Estimated by a model fitted to DFT

{"compound": "CdS (110) (F-43m) with an YB2 (10-11) (P6/mmm) overlayer", "method": "surrogate r2SCAN+rVV10", "remark": "this method failed a lab check: work of separation", "W_sep [J m-2]": 1.76}
{"compound": "interface between Ga (010) and MgWO4 (010)", "method": "surrogate r2SCAN+rVV10", "remark": "this method failed a lab check: a work of adhesion's change between two substrates", "W_sep [J m-2]": 0.3}
{"compound": "Gd3NbO7 (010) (Cmcm) with a ZrTe (10-10) (P-6m2) overlayer", "method": "surrogate r2SCAN+rVV10", "remark": "this method failed a lab check: work of separation", "W_sep [J m-2]": 0.83}
{"compound": "RbBr (100) (Fm-3m) with a MgO (100) (Fm-3m) overlayer", "method": "surrogate r2SCAN+rVV10", "W_sep [J m-2]": 0.27}
{"compound": "Nb3Al2C (110) (P4132) with a LuIr2 (110) (Fd-3m) overlayer", "method": "surrogate r2SCAN+rVV10", "W_sep [J m-2]": 5.18}
{"compound": "Fm-3m Ag(111) on R-3 MnTiO3(10-14)", "method": "surrogate r2SCAN+rVV10", "remark": "this method failed a lab check: work of separation", "W_sep [J m-2]": 0.82}
{"compound": "P63/mmc Be(0001) on P6/mmm LaZn5(11-21)", "method": "surrogate r2SCAN+rVV10", "W_sep [J m-2]": 2.38}
{"compound": "Cu (110) (Fm-3m) with a Mo5Si3 (101) (I4/mcm) overlayer", "method": "surrogate r2SCAN+rVV10", "W_sep [J m-2]": 3.57}
{"compound": "Li3PO4 (101) (Pnma) with a CuAlO2 (01-12) (R-3m) overlayer", "method": "surrogate r2SCAN+rVV10", "W_sep [J m-2]": 0.87}
{"compound": "Sr3SiO5 (110) (P4/ncc) with a Cu (110) (Fm-3m) overlayer", "method": "surrogate r2SCAN+rVV10", "remark": "this method failed a lab check: work of separation", "W_sep [J m-2]": 1.05}
{"compound": "La (0001) (P63/mmc) with a VN (100) (Fm-3m) overlayer", "method": "surrogate r2SCAN+rVV10", "W_sep [J m-2]": 2.05}
{"compound": "Fm-3m Co2MnGa(110) on Pm-3m CuAu3(110)", "method": "surrogate r2SCAN+rVV10", "W_sep [J m-2]": 3.24}
{"compound": "Ti6Ge5 (010) (Ibam) with a LaMg (100) (Pm-3m) overlayer", "method": "surrogate r2SCAN+rVV10", "W_sep [J m-2]": 2.41}
{"compound": "LiO (11-20) (P63/mmc) with a Sr3BiN (110) (Pm-3m) overlayer", "method": "surrogate r2SCAN+rVV10", "W_sep [J m-2]": 1.56}
{"compound": "MoS2 (0001) (P63/mmc) with a Co (0001) (P63/mmc) overlayer", "method": "surrogate r2SCAN+rVV10", "remark": "this method failed a lab check: work of separation", "W_sep [J m-2]": 1.17}
{"compound": "TaO2 (100) (P42/mnm) with a LiPb (10-11) (R-3m) overlayer", "method": "surrogate r2SCAN+rVV10", "W_sep [J m-2]": 1.26}